# Surrogate-model predictions (not simulated directly)

[ML-hybrid DFT (HSE06)] Dy16O23(O2) (P1), Dy vacancy (remark: further charges may be stable; 4f levels left out): (+/0) donor level above the valence band = 0.89 eV
[ML-DFT (r2SCAN)] amorphous Sn50Zn26Si18Zr6 oxide (remark: a learned potential made the glass): total dielectric constant (electronic + ionic) = 12.8
[ML-DFT (r2SCAN)] Ta2Se on Si(110), with segregated As: interfacial energy σ = 0.38 J/m²
[ML-DFT (r2SCAN)] orthorhombic TiAl3MgLi5F20 (Cmm2): estimated energy gap = 4.77 eV
[ML-r2SCAN+rVV10] Zn(10-10) contact to ML MoSi2N4: unrelaxed interfacial cleavage energy = 0.34 J/m²
[ML-DFT (r2SCAN)] trigonal Ti2CaCN2 (P-3m1), neutral nitrogen vacancy, nitrogen-rich environment: formation energy = 2.76 eV
[ML-DFT (r2SCAN)] trigonal magnesium niobium copper oxide (Mg2Nb10Cu3O25) (P-31m), (21-31) slab: E_surf = 0.92 J/m²
[ML-DFT (r2SCAN)] (B,Nb)Ox-inserted amorphous SiO2/HfO2 at a cation dose of 10.9×10¹⁴ cm⁻² (50% B, 50% Nb) (remark: a learned potential made the glass; this method failed a lab check; the HfO2 is largely crystalline): ΔVth = -0.192 V
[ML-r2SCAN+rVV10 with HSE06 band edges] KCl(001) (rock salt type)/Na(110) interface: n-type SBH = 1.28 eV
[ML-r2SCAN+rVV10] trigonal YSeF (P3m1): mh = 0.80 m_e
[ML-DD-r2SCANH with spin-orbit coupling] orthorhombic Bi2GeO5 (Cmc21): estimated energy gap = 4.15 eV
[ML-r2SCAN with hybrid band edges] amorphous HfTiO4 on monolayer WSe2 (remark: a learned potential made the glass; this method failed a lab check): conduction band lineup (insulator measured from the semiconductor) = 0.34 eV